Estimates, from a fitted model

# ML-estimated second-order elastic constant C11 [gigapascals]; ML-estimated bulk modulus [GPa]; ML-estimated room-temperature thermal conductivity [W/(cm K)]; ML-estimated elastic modulus [GPa]; ML-estimated shear modulus [GPa]
PbPF (P4/nmm): 91 55 0.037 60 23.8
CaRu$_4$Sn$_{12}$: 166 100 0.033 110 43.9
K6SnI2O10: 51 31 0.0079 40 15.7
BaN: 55 32 0.018 44 17.3
ordered Cs$_{0.5}$Rb$_{0.5}$Cl: 36.9 17 0.009 22 8.5
Rb3TbCl6: 33.7 16 0.009 20 7.7
Mo$_3$Sb$_{4.5}$Te$_{2.5}$: 169 100 0.034 140 59
Hg$_{0.96}$Zn$_{0.04}$Te: 58 43 0.012 38 14.7
S$_3$Sb (Pm-3n): 43.5 19 0.023 33 13.9
Mg0.95Zn0.05O2H2: 154 42 0.12 90 36.7
Mn$_{24}$Te$_{76}$: 57 29 0.013 50 20.4
Nb$_{0.84}$Pt$_{0.16}$: 306 220 0.17 210 75
LaRh4Ge12: 189 120 0.051 120 44.9
Eu$_2$Hg$_2$GeO$_7$: 193 120 0.027 110 41.6
Br$_2$Ca$_3$F$_4$: 109 48 0.027 64 26.5
Rh0.7Fe0.3: 324 220 0.41 290 110
Tb$_{0.7}$Lu$_{0.3}$: 74 42 0.08 60 23.7
Zr$_6$Si$_{16}$Ru$_7$: 310 180 0.08 260 104
Sr(HO)$_2$: 87 32 0.08 48 19.6
MgIr$_6$Si$_4$: 388 240 0.16 250 94
W$_3$Os: 598 350 0.23 410 158
scandium arsenate: 288 170 0.09 200 75
CeCoNi3: 192 140 0.046 140 49.0
CdSiTeS$_2$: 54 30 0.010 39 15.5